Wherever a method is named below, the value is a machine-learned estimate of what it would give, not a calculation or measurement. Some random noise has been added.

For the interface between Bi(0001) and Ta-terminated TaB<sub>2</sub>(0001) containing Cl impurities at 6.5e14 cm⁻² (remark: this method has passed no lab check, and failed one on pairs that react), the relaxed adhesion energy (work per area to split the interface, minimized over which surface keeps the impurity) at the ML-r2SCAN+rVV10 level of theory is 0.51 J/m2.
For the Sn(100)/Mo-terminated SrMoO<sub>3</sub>(001) boundary decorated with H impurities at 3.2e14 cm⁻² (remark: this method has passed no lab check, and failed one on pairs that react), we find the ML-r2SCAN+rVV10 relaxed work of separation to be 0.92 J/m2.
ML-r2SCAN+rVV10 puts the relaxed work of separation for the AgMg(110)/Mg-terminated MgB<sub>2</sub>(0001) stack with 0.83 ML of H between the layers (remark: this method has passed no lab check, and failed one on pairs that react) at 1.12 J/m2.
At the ML-r2SCAN level, the relaxed separation work (lower of the values for leaving the impurity on the film or on the substrate) for an interface holding a sheet density of 1.5e15 F atoms per cm² between TiN(001) and MoSi<sub>2</sub>(001) (remark: not checked against measurements) is 0.89 J/m2.
If ML-r2SCAN is used for the Na(110)/B-terminated TiB<sub>2</sub>(0001) stack with B impurities at 1.3e15 cm⁻² between the layers (remark: not checked against measurements), the resulting relaxed adhesion energy (work per area to split the interface, minimized over which surface keeps the impurity) is about 0.8 J/m2.
Result for Bi(0001)/NiSi<sub>2</sub>(110) with F at 4.9 atoms per nm² between film and substrate (remark: this method has passed no lab check, and failed one on pairs that react), ML-r2SCAN+rVV10 level, work of adhesion (energy per area to part the interface into relaxed surfaces, leaving the impurity where the energy is lower): about 0.5 J/m2.
Result for a layer of La(111) on a substrate of B-terminated ZrB<sub>2</sub>(0001) with F at 5.1 atoms per nm² sandwiched between them (remark: not checked against measurements), ML-r2SCAN level, relaxed work of separation (impurity left on the energetically preferred surface): about 3.4 J/m2.
At the ML-r2SCAN level, the film-substrate work of separation (including relaxation, with the impurity remaining on the surface where it is more stable) for a film of Nb(110) on Ru-terminated RuSi(111) with an amount of Cr equivalent to 0.47 ML at the interface (remark: not checked against measurements) is 4.10 J/m2.
In the case of the Sn(100)-on-HfSi(210) interface carrying C impurities at 1.2e15 cm⁻² (remark: this method has passed no lab check, and failed one on pairs that react), the relaxed work of separation (cost per unit area of detaching the film, with the impurity on the more favourable face) from ML-r2SCAN+rVV10 is about 0.66 J/m2.
Entry for the Ir(111)/baddeleyite-structured ZrO<sub>2</sub>(-111) junction incorporating C at a dose of 4.5e14 cm^-2 (remark: not checked against measurements): ML-r2SCAN impurity-modified work of separation = 0.7 J/m2.
Our ML-r2SCAN+rVV10 estimate of the interfacial work of separation for a layer of Ga(010) on a substrate of WSi<sub>2</sub>(001) with H at 1.00 monolayer coverage sandwiched between them (remark: this method has passed no lab check, and failed one on pairs that react) is 1.7 J/m2.
Within the ML-r2SCAN approximation, the relaxed work of separation for an overlayer of Sn(100) on MoSi-terminated Mo<sub>3</sub>Si(001) with 1/3 ML of N at the buried interface (remark: not checked against measurements) takes the value 1.2 J/m2.
Property: relaxed work of separation; system: Co(0001)/tetragonal zirconia-structured HfO<sub>2</sub>(001) with a sheet density of 1.3e15 Mg atoms per cm² between film and substrate (remark: this method failed a lab check: a work of adhesion's change between two substrates); ML-r2SCAN+rVV10 value: 1.0 J/m2.
System: NiAl(110) on Al-terminated Ti<sub>2</sub>AlC(0001) with an amount of Zr equivalent to 0.31 ML where the two meet (remark: this method has passed no lab check, and failed one on pairs that react); functional: ML-r2SCAN+rVV10; relaxed work of separation (cost per unit area of detaching the film, with the impurity on the more favourable face): about 2.4 J/m2.
Note that the ML-r2SCAN relaxed film-substrate work of separation for CuZn(110) on MgO(110) with 2.7 atoms/nm² of S where the two meet (remark: not checked against measurements) is 1.08 J/m2.
Going by ML-r2SCAN, the relaxed film-substrate work of separation for Al(001) deposited over a sheet density of 4.4e14 B atoms per cm² on HfC(110) (remark: not checked against measurements) should be about 2.5 J/m2.
The relaxed work of separation (cost per unit area of detaching the film, with the impurity on the more favourable face) for Au(111) in contact with Ta<sub>2</sub>Si(112) across an interface containing Cr at 13.7 atoms per nm² (remark: not checked against measurements), according to ML-r2SCAN, is about 3.2 J/m2.
Property: interfacial work of separation; system: Ta(110) in contact with MoSi-terminated Mo<sub>3</sub>Si(001) across an interface containing C at a dose of 4.2e14 cm^-2 (remark: this method has passed no lab check, and failed one on pairs that react); ML-r2SCAN+rVV10 value: 4.18 J/m2.
